Estimates from a network trained on simulations for known or invented materials

With ML-r2SCAN+rVV10 with HSE06 band edges, we obtain for the MgAl2O4(100)/CuBSe2(101) heterojunction a VBO (MgAl2O4 − CuBSe2) of -3.9 eV.
Calculations on NiGa on Cd2SeTe(110) with ML-DFT-r2SCAN yield an interfacial energy of 1.0 J/m^2.
Calculations on cubic YAuBi (space group F-43m, no. 216) with ML-DFT-r2SCAN yield a G of 16 GPa.
Calculations on the Si(100)/CoGa3 interface with ML-r2SCAN with HSE06 band edges (remark: this method failed a lab check) yield an E_c − E_F at the interface of 0.5 eV.
With ML-DFT-r2SCAN, we obtain for the (001) facet of monoclinic Hf6MnV3 (space group C2/m, no. 12) a γ_surf of 1.9 J/m^2.
Calculations on cubic MgNiF6 (space group Fm-3m, no. 225) with ML-DFT-r2SCAN yield an effective mass of electrons of 2.1 m0.
With ML-r2SCAN+rVV10, we obtain for Be3CdC4N8 (space group P4mm) a formation energy of -0.4 eV/atom.
Calculations on tetragonal Tl2FeVF6 (space group I4/mmm, no. 139) with ML-PBEsol+U yield an electronic part of the relative permittivity (ε_el) of 3.8.
Calculations on Ga0.9375In0.0625P/InP on In0.0625Al0.9375P(001) with ML-HSE06 + spin-orbit coupling (remark: this method failed a lab check) yield a VBO (In0.0625Ga0.9375P − InP) of -0.3 eV.
With ML-r2SCAN+rVV10, we obtain for TmAu(111) deposited on ZrW2(110), coincidence cell 2 (remark: this method failed a lab check) a work of interfacial separation of 3.7 J/m^2.
Calculations on Ca2GeO4(101) deposited on RbH(100) with ML-r2SCAN+rVV10 (remark: this method failed a lab check) yield a work of interfacial separation of 0.8 J/m^2.
Calculations on VCr2Ga (space group P42/mmc) with ML-DFT-r2SCAN yield an estimated VBM–CBM gap of 0.0 eV.
With ML-r2SCAN+rVV10, we obtain for Zn4SiSnHg2S10 (space group C2/c) an effective mass of electrons of 0.25 m0.
With ML-r2SCAN+rVV10, we obtain for LiPaF6 (space group P42/m) a G of 20 GPa.
Calculations on NiSi2 on 6H-SiC(0001) with ML-DFT-r2SCAN yield an interfacial energy of 1.6 J/m^2.
With ML-r2SCAN+rVV10, we obtain for Ta4Ge2PdSe12 in bilayer form (remark: this method failed a lab check) an interlayer separation energy of 0.33 J/m^2.